Surrogate-model predictions

{"compound": "Y(0001)/C49-type TiSi2(001) interface", "method": "estimated r2SCAN+rVV10", "remark": "this method has passed no lab check, and failed one on pairs that react", "interfacial work of separation [J/m^2]": 3}